Surrogate-model predictions for materials that may not exist (not first-principles results):

With ML-RPBE, we obtain for the Bi₂Pd₁₃Au₂Se₁₈ (313̄) surface (No. 12) an adsorption energy of N by RPBE of 1.79 eV.
Calculations on the Ta₆TiPt (312) surface (No. 200) with ML-r2SCAN yield a work function of 3.89 eV.
Calculations on a film of crystalline Cu₃Pd on amorphous zirconia with ML-r2SCAN (remark: a learned potential made the glass; this method failed a lab check) yield an effective work function of 4.48 eV.
With ML-r²SCAN and r²SCAN+rVV10, we obtain for La₂MnO₄ (No. 138) an electronic permittivity of 4.69.
Calculations on Sn₃SiAuS₅ (No. 8) with ML-rev-vdW-DF2 yield a formation energy of -0.38 eV per atom.
Calculations on aluminum(001) on an yttrium orthosilicate (1̄11) (X2 oxyorthosilicate type) substrate with ML-r²SCAN+rVV10 with HSE06 band edges yield an electron barrier of 2.24 eV.
With ML-r²SCAN+rVV10, we obtain for bilayer CdGa4N2H4Cl2 (remark: this method failed a lab check) a work of separation of 0.299 J/m².
Calculations on the point defect Hᵢ in CrHfTiO₇ (No. 2) (in the growth that favours it most) with ML-r²SCAN+rVV10 with HSE06 band edges (remark: further charges may be stable) yield a formation energy with Fermi level in mid gap of -0.21 eV.
With ML-r2SCAN, we obtain for the La₂Si₃ (100) surface (No. 44) a work function of 3.09 eV.
Calculations on amorphous P₀.₇H₀.₃ (2.347 g/cc) with ML-r²SCAN+rVV10 (remark: a learned potential made the glass) yield a Young's modulus of 79 GPa.
Calculations on migration of the Cu vacancy in IrCu₇ (No. 187) (path: the easiest) with ML-r²SCAN on a learned potential's paths yield a migration barrier of 0.75 eV.
Calculations on GeInO₄ (No. 65) with ML-r2SCAN yield a shear modulus of 84 GPa.
With ML-r2SCAN, we obtain for Th₂CoNi₉ (No. 12) an estimated band gap of 0.00 eV.
With ML-r2SCAN, we obtain for a film of crystalline RuTi on amorphous alumina, interfacial oxygen 4.5 nm⁻² (remark: a learned potential made the glass) a unrelaxed work of separation of 3.01 J/m².
With ML-HSE06 + SOC, we obtain for AlAs/GaAs0.875Sb0.125 on InP(001) (remark: this method failed a lab check) a hole barrier from the first layer into the second of -0.68 eV.
Calculations on the SeF₄ (102) surface (No. 19) (from the bulk band edges) with ML-HSE06 yield an ionization potential of 9.48 eV.
Calculations on ZrV₄O₁₂ (No. 148) with ML-r²SCAN+U and HSE06 yield a static dielectric constant of 16.9.
Calculations on P3N3Cl3F3 (Cmc21) with ML-r²SCAN+rVV10 yield a bulk modulus of 11.4 GPa.
Calculations on Al₂Zn₃Fe₁₅ (No. 24) with ML-r2SCAN yield a plasma frequency of 4.33 eV.
With ML-HSE06 + SOC, we obtain for an Al₀.₈₇₅Ga₀.₁₂₅As₀.₈₁₂₅P₀.₁₈₇₅/indium arsenide heterostructure, pseudomorphic on In₀.₆₂₅Al₀.₃₇₅As(001) (remark: this method failed a lab check) a hole barrier from the first layer into the second of -0.40 eV.
With ML-r2SCAN, we obtain for La₃Zr₃PaO₁₃ (No. 146) a formation energy of -3.81 eV per atom.
Calculations on rhenium(0001) on a molybdenum trioxide (100) (molybdite type) substrate with ML-r²SCAN+rVV10 with HSE06 band edges yield an electron barrier of 0.40 eV.
With ML-HSE06 + SOC, we obtain for a Zn₀.₈₁₂₅Cd₀.₁₈₇₅S₀.₀₆₂₅Se₀.₉₃₇₅/MgSe₀.₅S₀.₅ heterostructure, pseudomorphic on MgS₀.₁₈₇₅Se₀.₈₁₂₅(001) (remark: this method failed a lab check) a hole barrier from the first layer into the second of 1.12 eV.
With ML-r2SCAN, we obtain for Sr2YSbO6 (C2/m) a hole mass of 2.88 m_e.